Estimated by a model fitted to DFT

Compound; Space group; System; Theory; Remark; Result
cubic indium sesquioxide; -; defect pair of the vanadium interstitial and substitutional hafnium on the indium site; ML-predicted HSE; shallow levels aren't counted; (3+/2+) level's depth below the conduction band minimum 0.62 eV
ZB GaAs; -; nearest-neighbour pair of Li substituting for Ga and an extra H atom between lattice sites; ML-estimated HSE06; shallow levels aren't counted; E_C − ε(0/-1) 1.33 eV
wurtzite GaN; -; F replacing a N atom paired with a vacant N site; ML-estimated HSE06; shallow levels aren't counted; depth of the 0/-1 level below the CBM 0.05 eV
corundum (Al2O3); -; Ca on Al's site next to interstitial Mn; ML-HSE06; shallow levels aren't counted; -1/-2 transition level relative to the CBM (downward) 0.55 eV
m-hafnium(IV) oxide; -; pair made of a Hf interstitial and a vanadium interstitial; estimated HSE06; shallow levels aren't counted; E_c − ε(6+/5+) 3.33 eV
diamond; -; arsenic on the carbon site next to tellurium substituting for carbon; surrogate HSE06; shallow levels aren't counted; CBM-referenced depth of ε(+3/+1) 3.84 eV
wurtzite AlN; -; Cd_Al substitution paired with S substituting for N; surrogate HSE06; shallow levels aren't counted; charge transition level (+1/0) below the conduction band minimum 5.2 eV
zircon, ZrSiO4; -; single Cd atom replacing Si adjacent to one Fe atom in an interstitial position; ML-predicted HSE06; shallow levels aren't counted; E_C − ε(+1/0) 4.26 eV
zinc-blende InP; -; As on P's site next to Ga on P's site; ML-HSE06; shallow levels aren't counted; +2/+1 level below the conduction band minimum 1.32 eV
zinc-blende AlAs; F-43m; Sb_Al-Zn_Al pair; ML-HSE06; shallow levels aren't counted; 0/-1 level below the conduction band minimum 0.43 eV
α-quartz GeO2; P3121; Sc on Ge's site next to interstitial F; estimated HSE06; shallow levels aren't counted; +1/0 level below the conduction band minimum 4.6 eV
anatase TiO2; I41/amd; missing titanium atom beside sodium at a titanium site; surrogate HSE06; shallow levels aren't counted; E_C − ε(-3/-7) 1.47 eV